Predictions of a model fitted to DFT (not calculations):

ML-HSE06 with spin–orbit coupling run on Ge/Al0.6875Ga0.3125As0.1875P0.8125 heterojunction, pseudomorphic on AlAs(001) (remark: this method failed a lab check) finished: Ev(Ge) - Ev(Al0.6875Ga0.3125As0.1875P0.8125) = 1.2 eV